Surrogate-model predictions

Calculations on Si on Hf's site next to interstitial Na in monoclinic HfO2 (P21/c) with ML-estimated HSE06 hybrid DFT (remark: shallow levels aren't counted) yield a donor level (1+/0) above Ev of 4.51 eV.